Approximate values from a learned model for known or invented materials:

We ran ML-r2SCAN on LuAl3Cr2O12 (space group P212121, orthorhombic) and found that its effective hole mass is 14 m0.
When Mg4Sn3Pb2Se3I12 (space group C2/c) is calculated with ML-r2SCAN+rVV10, the effective hole mass is 0.7 m0.
We ran ML-r2SCAN+rVV10 on CaMg2Se3 (space group I4/mmm) and found that its effective hole mass is 0.9 m0.
We ran ML-r2SCAN+rVV10 on Mg3O2S (space group Pmc21, orthorhombic) and found that its effective hole mass is 1.9 m0.
When ZnAl2GeAs4 (space group I-4) is calculated with ML-r2SCAN+rVV10, the effective hole mass is 0.4 m0.
When Rb2PaSiTe4 (space group P2/m, monoclinic) is calculated with ML-r2SCAN+rVV10, the effective hole mass is 2.7 m0.
When KAg3TiTe4 (space group P-43m, cubic) is calculated with ML-r2SCAN+rVV10, the effective hole mass is 0.6 m0.
We ran ML-r2SCAN on Ca4AcO(AlO3)3 (space group Cm, monoclinic) and found that its effective hole mass is 2.5 m0.
We ran ML-r2SCAN+rVV10 on CsBeLaTe3 (space group P2, monoclinic) and found that its effective hole mass is 0.8 m0.
When Hg3In2Se6 (space group R3, rhombohedral) is calculated with ML-r2SCAN+rVV10, the effective hole mass is 0.9 m0.
When lead manganite (space group P63/mmc, hexagonal) is calculated with ML-r2SCAN+U, the effective hole mass is 1.6 m0.
When BaCdAsF (space group P4/nmm, tetragonal) is calculated with ML-r2SCAN+rVV10, the effective hole mass is 0.6 m0.
When Li2BiPaO6 (space group Pnc2, orthorhombic) is calculated with ML-r2SCAN, the effective hole mass is 2.5 m0.
When Rb3K3MgBr8 (space group R-3m) is calculated with ML-r2SCAN+rVV10, the effective hole mass is 8 m0.
We ran ML-r2SCAN on InSbO4 (space group Pnc2) and found that its effective hole mass is 4 m0.
We ran ML-r2SCAN+U on Sr2YNi2GaO7 (space group Ima2, orthorhombic) and found that its effective hole mass is 1.0 m0.
When AlIn4AgGe2Se14 (space group C2/m) is calculated with ML-r2SCAN+rVV10, the effective hole mass is 1.5 m0.
When Li3Ge(NO3)I4 (space group Pnma, orthorhombic) is calculated with ML-r2SCAN+rVV10, the effective hole mass is 2.2 m0.
When C9H16O5Si2 (space group P-3) is calculated with ML-r2SCAN, the effective hole mass is 11 m0.
When Ra2MnPoO6 (space group Pmn21) is calculated with ML-r2SCAN+U, the effective hole mass is 0.9 m0.
We ran ML-r2SCAN on TlHgGaF6 (space group R-3, rhombohedral) and found that its effective hole mass is 4 m0.
When K4BaCl6 (space group Cmcm, orthorhombic) is calculated with ML-r2SCAN+rVV10, the effective hole mass is 5 m0.
When Cu2Mn3Te4 (space group C2/c, monoclinic) is calculated with ML-r2SCAN+rVV10, the effective hole mass is 0.6 m0.
When KAsOCl4 (space group C2/c, monoclinic) is calculated with ML-r2SCAN+rVV10, the effective hole mass is 4 m0.
When Zr6O11(OH)2 (space group C2/m, monoclinic) is calculated with ML-r2SCAN, the effective hole mass is 7 m0.
When Si9H12N4O2S (space group C2/m, monoclinic) is calculated with ML-r2SCAN+rVV10, the effective hole mass is 4 m0.
When Cs4Ca9Gd12Hf4O37 (space group Pm, monoclinic) is calculated with ML-r2SCAN, averaged at 300 K, over all directions, the avg. m_h* is 5 m0.
When C15H14N2OAl (space group P-1, triclinic) is calculated with ML-r2SCAN+rVV10, the effective hole mass is 7 m0.
When CdAg2PuCl8 (space group C2/c) is calculated with ML-r2SCAN+rVV10, the effective hole mass is 4 m0.
We ran ML-r2SCAN+rVV10 on B12H9Cl3N2Sn (space group P-1) and found that its effective hole mass is 6 m0.
We ran ML-r2SCAN+U+rVV10 on SnF5 (space group Pbcm, orthorhombic) and found that its effective hole mass is 11 m0.
We ran ML-r2SCAN on Ca3CuIrO6 (space group I41, tetragonal) and found that its effective hole mass is 2.8 m0.